Estimates for ideal, clean interfaces

Q: What does ML-r2SCAN+rVV10 give for PdCoO2 (0001) deposited on BaMg2P2 (0001) (remark: this method failed a lab check: work of separation)?
A: The work of interfacial separation is 2.94 J/m2.

Task: estimate the ML-r2SCAN+rVV10 result for MoB (001) deposited on AlO2H (100) (remark: this method failed a lab check: work of separation).
Answer: work of interfacial separation 0.39 J/m2